# Estimates from a network trained on simulations for known or invented materials (not simulated directly)

a-Bi0.59Al0.41O0.7N0.53 by ML-r2SCAN with HSE06's shift (remark: a learned potential made the glass; this method failed a lab check) → predicted Eg (Tauc) 2.58 eV
F7 Mg1 Nb1 (1 1 -1) surface [P21/m], from the bulk band edges by ML-DFT (r2SCAN) → valence band maximum below the vacuum level 10.75 eV